Estimated by a model fitted to DFT

Calculations on a substitutional Ta impurity at the Hf site neighboring the Cu interstitial (Ta_Hf–Cu_i) in m-hafnium(IV) oxide with surrogate HSE06 hybrid DFT (remark: shallow levels aren't counted) yield a double acceptor level (1−/2−) above E_v of 5.43 eV. With ML-HSE06 hybrid DFT, we obtain for B on Al's site next to C on Al's site in wurtzite AlN (P63mc) (remark: shallow levels aren't counted) a transition level (1−/3−) above E_v of 5.06 eV. Calculations on a substitutional Ti impurity at the In site neighboring the Fe interstitial (Ti_In–Fe_i) in bixbyite diindium trioxide with ML-estimated HSE06 hybrid DFT (remark: shallow levels aren't counted) yield a transition level (4+/3+) above E_v of 0.44 eV. Calculations on a substitutional Re impurity at the Al site neighboring a substitutional Zn impurity at the Al site (Re_Al–Zn_Al) in sapphire (aluminum(III) oxide) with ML-estimated HSE06 hybrid DFT (remark: shallow levels aren't counted) yield a triple acceptor level (2−/3−) above E_v of 7.82 eV. Calculations on a substitutional Li impurity at the Ge site neighboring a substitutional N impurity at the O site (Li_Ge–N_O) in hexagonal germanium(IV) oxide with estimated HSE06 hybrid DFT (remark: shallow levels aren't counted) yield a donor level (1+/0) above E_v of 2.11 eV. With ML-estimated HSE06 hybrid DFT, we obtain for a substitutional F impurity at the C site neighboring a substitutional Pt impurity at the C site (F_C–Pt_C) in 4H-carborundum (remark: shallow levels aren't counted) a donor level (1+/0) above E_v of 1.91 eV. With surrogate HSE06 hybrid DFT, we obtain for a substitutional B impurity at the Si site neighboring a substitutional O impurity at the Ge site (B_Si–O_Ge) in zinc-blende Si0.5Ge0.5 (ordered alloy) (remark: shallow levels aren't counted) a donor level (1+/0) above E_v of 0.67 eV. With estimated HSE06 hybrid DFT, we obtain for a substitutional Mg impurity at the Ga site neighboring the vanadium interstitial in hexagonal gallium mononitride (remark: shallow levels aren't counted) a double donor level (2+/1+) above E_v of 1.81 eV.